Estimated by a model fitted to DFT

{"formula": "SrMg2Bi2(0001) deposited on RbO(011)", "xc": "estimated r2SCAN+rVV10", "separation work [J/m2]": 0.44}
{"formula": "Ag(001) on top of Li2O(110)", "xc": "estimated r2SCAN+rVV10", "remark": "this method failed a lab check: a work of adhesion's change between two substrates", "ideal work of separation (W_sep) [J/m2]": 0.81}
{"formula": "P4/mmm CoPt(100) on P42/mnm MgF2(110)", "xc": "estimated r2SCAN+rVV10", "remark": "this method failed a lab check: work of separation", "separation work [J/m2]": 0.62}
{"formula": "YGa2(10-11) deposited on InSb(110)", "xc": "estimated r2SCAN+rVV10", "remark": "this method failed a lab check: work of separation", "separation work [J/m2]": 1.14}
{"formula": "NbC(100) deposited on Ag(111)", "xc": "estimated r2SCAN+rVV10", "separation work [J/m2]": 1.69}
{"formula": "ZrGe2(010) deposited on SrGa4O7(110)", "xc": "estimated r2SCAN+rVV10", "remark": "this method failed a lab check: work of separation", "separation work [J/m2]": 1.99}
{"formula": "PdAs2(100) deposited on LaNi2(100)", "xc": "estimated r2SCAN+rVV10", "separation work [J/m2]": 2.58}
{"formula": "TiGa3(001) deposited on BeSe(100)", "xc": "estimated r2SCAN+rVV10", "remark": "this method failed a lab check: work of separation", "separation work [J/m2]": 1.89}
{"formula": "TaB2(0001) deposited on rhombohedral Ga2O3(01-12)", "xc": "estimated r2SCAN+rVV10", "remark": "this method failed a lab check: work of separation", "separation work [J/m2]": 3.29}
{"formula": "YAg(100) deposited on SrMg(100)", "xc": "estimated r2SCAN+rVV10", "separation work [J/m2]": 1.93}
{"formula": "Tl(0001) deposited on RuAl(110)", "xc": "estimated r2SCAN+rVV10", "separation work [J/m2]": 2.03}
{"formula": "NiS(11-20) deposited on K(100)", "xc": "estimated r2SCAN+rVV10", "separation work [J/m2]": 1.68}
{"formula": "monoclinic HfZrO4(102) [ferroelectric hafnia (210)] deposited on CaSnF6(01-12)", "xc": "estimated r2SCAN+rVV10", "separation work [J/m2]": 0.98}
{"formula": "Co2FeGa(100) deposited on PrCd(110)", "xc": "estimated r2SCAN+rVV10", "separation work [J/m2]": 3.02}
{"formula": "Zn(0001) deposited on GaGeTe(0001)", "xc": "estimated r2SCAN+rVV10", "remark": "this method failed a lab check: work of separation", "separation work [J/m2]": 0.33}
{"formula": "TaB2(0001) deposited on TlSbTe2(0001)", "xc": "estimated r2SCAN+rVV10", "remark": "this method failed a lab check: work of separation", "separation work [J/m2]": 1.07}
{"formula": "SiTe2(0001) deposited on Re(10-11)", "xc": "estimated r2SCAN+rVV10", "separation work [J/m2]": 2.86}
{"formula": "PdGe(101) deposited on Ni3Ge(100)", "xc": "estimated r2SCAN+rVV10", "separation work [J/m2]": 4.28}
{"formula": "ThN(100) deposited on CaAl4O7(110)", "xc": "estimated r2SCAN+rVV10", "remark": "this method failed a lab check: work of separation", "separation work [J/m2]": 2.22}
{"formula": "Os(0001) deposited on MgTe2O5(001)", "xc": "estimated r2SCAN+rVV10", "remark": "this method failed a lab check: work of separation", "separation work [J/m2]": 1.01}
{"formula": "TiB2(0001) deposited on Nb3Sn(110)", "xc": "estimated r2SCAN+rVV10", "separation work [J/m2]": 6.26}
{"formula": "Li(110) on top of corundum-structured Al2O3(01−12)", "xc": "estimated r2SCAN+rVV10", "remark": "this method failed a lab check: a work of adhesion's change between two substrates", "ideal work of separation (W_sep) [J/m2]": 1.22}
{"formula": "CuPd(110) on top of Ti-ended Ti2GaC(0001)", "xc": "estimated r2SCAN+rVV10", "remark": "this method has passed no lab check, and failed one on pairs that react", "ideal work of separation (W_sep) [J/m2]": 4.73}
{"formula": "WSi2(101) deposited on TaB2(10-11)", "xc": "estimated r2SCAN+rVV10", "separation work [J/m2]": 3.68}